Estimates, from a fitted model

The ML-estimated refractive index of EuW2O1.4N18.6 is usually quoted as 2.03.
The ML-estimated refractive index of Sn3Ti2(PbO3)5 is usually quoted as 2.54.